Machine-learning estimates, not calculations

Within ML-predicted r2SCAN+rVV10, cubic Sr3SnO(110) on top of cubic ZnS(110) (remark: this method failed a lab check: work of separation) is found to have an ideal work of separation of 1.05 J m-2.

cubic Sr3SnO(100) on top of rhombohedral InF3(10-11) was studied in ML-predicted r2SCAN+rVV10 (remark: this method failed a lab check: work of separation), where its ideal work of separation equals 2.89 J m-2.

Within ML-predicted r2SCAN+rVV10, the MgF2(100)–Ce(111) interface (remark: this method failed a lab check: a work of adhesion's change between two substrates) is found to have an ideal work of separation of 0.64 J m-2.

trigonal HfTe2(0001) on top of cubic K2Pt(111) was studied in ML-predicted r2SCAN+rVV10 (remark: this method failed a lab check: work of separation), where its ideal work of separation equals 0.41 J m-2.

cubic ZrB12(111) on top of face-centered cubic Rh(111) was studied in ML-predicted r2SCAN+rVV10, where its ideal work of separation equals 5.86 J m-2.

MgCu2-type YPt2(111) on top of hexagonal WS2(0001) was studied in ML-predicted r2SCAN+rVV10 (remark: this method failed a lab check: work of separation), where its ideal work of separation equals 1.37 J m-2.

tetragonal PdHg(110) on top of hexagonal Pr(0001) was studied in ML-predicted r2SCAN+rVV10, where its ideal work of separation equals 2.44 J m-2.

cubic ScSb(100) on top of NaCl-type KH(100) was studied in ML-predicted r2SCAN+rVV10 (remark: this method failed a lab check: work of separation), where its ideal work of separation equals 0.52 J m-2.

the TaN-terminated Ta2N(11−21)–Pt3Sn(111) interface was studied in ML-predicted r2SCAN+rVV10 (remark: this method has passed no lab check, and failed one on pairs that react), where its ideal work of separation equals 3.94 J m-2.

P6/mmm YB2(11-20) on Pm-3m ZrIr3(100) was studied in ML-predicted r2SCAN+rVV10, where its ideal work of separation equals 5.1 J m-2.

Within ML-predicted r2SCAN+rVV10, Fm-3m NdSe(100) on Im-3m Li(100) is found to have an ideal work of separation of 0.83 J m-2.

Within ML-predicted r2SCAN+rVV10, cubic LaNi2(110) on top of P-Ti3AlC(110) is found to have an ideal work of separation of 3.83 J m-2.

body-centered cubic Na(111) on top of tetragonal WSi2(110) was studied in ML-predicted r2SCAN+rVV10, where its ideal work of separation equals 1.34 J m-2.

cubic BaZrO3(110) on top of cubic Ca3SnO(110) was studied in ML-predicted r2SCAN+rVV10, where its ideal work of separation equals 0.84 J m-2.

cubic LaMg(110) on top of hexagonal Ta4AlC3(0001) was studied in ML-predicted r2SCAN+rVV10, where its ideal work of separation equals 2.88 J m-2.

Sb(0001) on LiF(110) (rock salt structure) was studied in ML-predicted r2SCAN+rVV10 (remark: this method failed a lab check: a work of adhesion's change between two substrates), where its ideal work of separation equals 0.23 J m-2.

Within ML-predicted r2SCAN+rVV10, cubic TiC(100) on top of anticotunnite Cs2S(001) (remark: this method failed a lab check: work of separation) is found to have an ideal work of separation of 0.42 J m-2.

Within ML-predicted r2SCAN+rVV10, cubic Rb2O(100) on top of SiO2(001) (P41212) is found to have an ideal work of separation of 3.72 J m-2.

cubic AuZn(100) on top of rhombohedral Ba3Nb2O8(0001) was studied in ML-predicted r2SCAN+rVV10 (remark: this method failed a lab check: work of separation), where its ideal work of separation equals 0.49 J m-2.

C11b TaNi2(112) on top of CaCu5-type ThIr5(0001) was studied in ML-predicted r2SCAN+rVV10, where its ideal work of separation equals 6.22 J m-2.

Within ML-predicted r2SCAN+rVV10, cubic La(110) on top of tetragonal MoO2(100) is found to have an ideal work of separation of 3.02 J m-2.

Within ML-predicted r2SCAN+rVV10, Fd-3m LiZn(110) on Pnma Mg2SiO4(010) (remark: this method failed a lab check: work of separation) is found to have an ideal work of separation of 1.47 J m-2.

hexagonal WN(10-10) on top of trigonal CaI2(0001) was studied in ML-predicted r2SCAN+rVV10 (remark: this method failed a lab check: work of separation), where its ideal work of separation equals 0.29 J m-2.

tetragonal Co2B(101) on top of rhombohedral RbSmS2(10-14) was studied in ML-predicted r2SCAN+rVV10 (remark: this method failed a lab check: work of separation), where its ideal work of separation equals 1.35 J m-2.